Surrogate-model predictions

rhombohedral Sb(0001) on top of trigonal PtSe2(0001)
functional: ML-estimated r2SCAN+rVV10
work of separation: 0.35 J/m²

P213 RhSi(111) on Pm-3n Mo3Si(111)
functional: ML-estimated r2SCAN+rVV10
work of separation: 5.06 J/m²

monoclinic Ta6S(001) on top of tetragonal MoSi2(101)
functional: ML-estimated r2SCAN+rVV10
work of separation: 4.59 J/m²

P6422 TaSi2(0001) on Fm-3m Li2Te(111)
functional: ML-estimated r2SCAN+rVV10
remark: this method failed a lab check: work of separation
work of separation: 1.27 J/m²

Ba(110) deposited on ζ-Fe2N-structured W2C(111)
functional: ML-estimated r2SCAN+rVV10
remark: this method has passed no lab check, and failed one on pairs that react
work of separation: 2.01 J/m²

cubic TbHg(111) on top of orthorhombic InS(010)
functional: ML-estimated r2SCAN+rVV10
remark: this method failed a lab check: work of separation
work of separation: 2.99 J/m²

cubic ZrRu(100) on top of orthorhombic antiperovskite Sr3SiO(010)
functional: ML-estimated r2SCAN+rVV10
remark: this method failed a lab check: work of separation
work of separation: 1.54 J/m²

tetragonal TiAl3(112) on top of orthorhombic SrSn(001)
functional: ML-estimated r2SCAN+rVV10
work of separation: 1.3 J/m²

tetragonal TaP(101) on top of orthorhombic LaInO3(001)
functional: ML-estimated r2SCAN+rVV10
remark: this method failed a lab check: work of separation
work of separation: 2.56 J/m²

cubic LaRu2(111) on top of orthorhombic ScSi(010)
functional: ML-estimated r2SCAN+rVV10
work of separation: 2.24 J/m²

Fm-3m Pd(100) on F-43m ZnSe(110)
functional: ML-estimated r2SCAN+rVV10
remark: this method failed a lab check: work of separation
work of separation: 1.88 J/m²

fcc Rh(111) on top of tetragonal NbTe4(110)
functional: ML-estimated r2SCAN+rVV10
work of separation: 1.75 J/m²

trigonal Tm2O2S(0001) on top of orthorhombic ZnSb(001)
functional: ML-estimated r2SCAN+rVV10
work of separation: 0.85 J/m²

tetragonal WSi2(110) on top of NiAs-type RhTe(10-10)
functional: ML-estimated r2SCAN+rVV10
work of separation: 1.93 J/m²

fcc Co(110) on top of hexagonal WS2(0001)
functional: ML-estimated r2SCAN+rVV10
remark: this method failed a lab check: work of separation
work of separation: 1.13 J/m²

L12 ThRh3(110) on top of tetragonal AgLaOS(001)
functional: ML-estimated r2SCAN+rVV10
remark: this method failed a lab check: work of separation
work of separation: 2.45 J/m²